Output of a DFT surrogate for known or invented materials:

Q: What does ML-r2SCAN+rVV10 with HSE06 band edges give for YSF(101̄0) grown on hexagonal GaN(101̄0)?
A: The VBM of YSF relative to GaN is -0.18 eV.

Q: What does ML-r2SCAN+rVV10 with HSE06 band edges give for BeS(100) grown on PtF₄(010)?
A: The VBM of BeS relative to PtF₄ is 0.74 eV.

Q: What does ML-r2SCAN+rVV10 with HSE06 band edges give for KLaO₂(0001) grown on Ba₂ZnN₂(001)?
A: The VBM of KLaO₂ relative to Ba₂ZnN₂ is -1.84 eV.

Q: What does ML-r2SCAN+rVV10 with HSE06 band edges give for BaB₂Se₆(001) grown on SnSe(010) [Cmcm]?
A: The VBM of BaB₂Se₆ relative to SnSe is -1.61 eV.

Q: What does ML-r2SCAN+rVV10 with HSE06 band edges give for GaAs(110) grown on CaMg₂N₂(0001)?
A: The VBM of GaAs relative to CaMg₂N₂ is -0.07 eV.

Task: estimate the ML-r2SCAN+rVV10 with HSE06 band edges result for ZnGeAs₂(110) grown on SiC₂N₄(110).
Answer: VBM of ZnGeAs₂ relative to SiC₂N₄ 2.28 eV

Task: estimate the ML-r2SCAN+rVV10 with HSE06 band edges result for ilmenite-type CaSnO₃(011̄2) grown on InS(101).
Answer: VBM of CaSnO₃ relative to InS -2.54 eV

Task: estimate the ML-r2SCAN+rVV10 with HSE06 band edges result for R-3m LiCoO2(10-14) on P-4m2 InGaAs2(001) [zincblende (100)].
Answer: VBM of LiCoO₂ relative to InGaAs₂ -2.14 eV